Predictions of a model fitted to DFT (not first-principles results).

We ran ML-r2SCAN on a (101)-oriented surface of Sr6SbIr3N2 (Pbam, orthorhombic) and found that its vacuum work function is 2.57 eV.
We ran ML-r2SCAN on a (010)-oriented surface of Na11Zr24N36 (sodium zirconium nitride) (Cm, monoclinic) and found that its vacuum work function is 3.51 eV.
We ran ML-r2SCAN on a (100)-oriented surface of Y11Zn4Tl9 intermetallic (Cmmm, orthorhombic) and found that its vacuum work function is 3.51 eV.
When a (001)-oriented surface of CaW2O6 (calcium tungsten oxide) (Pnma, orthorhombic) is calculated with ML-r2SCAN, the vacuum work function is 3.68 eV.
When a (02-21)-oriented surface of Sc8N (scandium nitride) (P-3m1, trigonal) is calculated with ML-r2SCAN, the vacuum work function is 3.31 eV.
When the (0001) surface of Hf8Sn3Ge3C (P63/mcm) is calculated with ML-r2SCAN, the vacuum work function is 3.70 eV.
When a (112)-oriented surface of Fe2YAl4 intermetallic (I4/mmm, tetragonal) is calculated with ML-r2SCAN, the vacuum work function is 3.90 eV.
When a (0001)-oriented surface of SrLa2Rh intermetallic (R3m, rhombohedral) is calculated with ML-r2SCAN, the vacuum work function is 2.67 eV.